Neither calculated nor measured, every value below is a machine-learned model's estimate of what the named method would find. Some random noise has been added.

Method: ML-estimated r2SCAN; property: segregation energy (best interface site versus semiconductor bulk, negative values favour pile-up); structure: the P_Ge substitutional defect placed at the LaIr2-on-Ge(001) interface (remark: an idealized interface); value: -1.4 eV.
[ML-estimated r2SCAN] The interface segregation energy (referenced to the dopant inside the semiconductor, negative if the best interface site attracts it) for the Pd interstitial at the interface that Ge(111) forms with PtGe2 (remark: an idealized interface) is -1.4 eV.
The ML-estimated r2SCAN result for the segregation energy (minimum dopant energy over interface sites minus its energy within the semiconductor) of an interface between Nb3Ga and Ge(110) containing As occupying one Ge site (remark: an idealized interface) is -1.4 eV.
We consider Al on the Ge sublattice at the interface of Ge(001) with an overlayer of Cr (remark: an idealized interface), for which the ML-estimated r2SCAN segregation energy per atom (most stable interface position minus a position inside the semiconductor) is -0.55 eV.
Method: ML-estimated r2SCAN; property: interface segregation energy; structure: one Li atom in an interstitial position at the interface between Hf3Si2 (U3Si2 type) and Si(111) (remark: an idealized interface); value: -0.1 eV.
Density functional theory with ML-estimated r2SCAN puts the segregation energy per dopant atom for an interstitial H atom at the boundary between Si(001) and a film of GdSi2 (remark: an idealized interface) at -1.4 eV.
